Estimates for ideal, clean interfaces

Within surrogate r2SCAN+rVV10, an orthorhombic ZrPtGe(100)/tetragonal Pt2Si(100) junction is found to have a work of separation of 3.86 J/m².